Estimated by a model fitted to DFT

baddeleyite-type HfO₂, Ni at the Hf position neighboring C at the O position / ML-hybrid DFT (HSE06) (remark: shallow levels aren't counted) / charge-state transition level (4+/2+) referenced to the VBM 2.12 eV
monoclinic ZrO2 (P21/c), Si on Zr's site next to interstitial Cl / estimated hybrid DFT (HSE06) (remark: shallow levels aren't counted) / charge-state transition level (+/0) referenced to the VBM 2.35 eV
4H-CSi, N at an interstitial site neighboring Al at the Si position / surrogate hybrid DFT (HSE06) (remark: shallow levels aren't counted) / acceptor ionization energy (0/-) 1.71 eV
2H-MoS₂ (P6₃/mmc), Mo vacancy neighboring Ca at the Mo position / ML-hybrid DFT (HSE06) (remark: shallow levels aren't counted) / acceptor ionization energy (0/-) 0.36 eV